Estimates, from a fitted model

Each compound, then its ML-estimated thermal conductivity κ [W/(cm K)]
Sr(HO)2 | 0.081
YbMg2P2 | 0.0412
InCuSCl2 | 0.0126
MgFeSn | 0.078
LiCdAs | 0.0437
In1.84Ga0.16Te5 | 0.00434
BaSnPAs | 0.0155
YSbSe2O | 0.0165
Ba8Br1.2Ge44.8 | 0.0456
TlSnAs | 0.070
NaGaS2 (Fm-3m, no. 225) | 0.0304
Ba2Sr9Ge11O21 | 0.0160
NaTl2I3 | 0.00283
GdLuO3 | 0.0245
Ca1.008Mg0.984Mn0.003Fe0.005C2N0.75O5.25 | 0.0450
BaFe2I8 | 0.0051
Ge3PdP4 | 0.083
KY(MoO4)2 | 0.0306
Ti2BSe | 0.245
ordered Sr2Sn0.75Ge0.25 | 0.0065
MgNb4S8 | 0.0247
Pr0.9Nd0.1Sc0.95Sb | 0.0418
K4Ti3Se14 | 0.0089
EuDy3ClO5 | 0.0274
Na2EuO2 (Ibam, no. 72) | 0.0410
Zn0.46Mg0.54Se | 0.0471
Mg6In7AgS17 | 0.0224
PrAgSeO | 0.0165
BiSb0.92Ta0.08Se3 | 0.0056
ZrAlGa | 0.258
S3Te | 0.0160
YbCa2Bi2 (P-3m1, no. 164) | 0.0165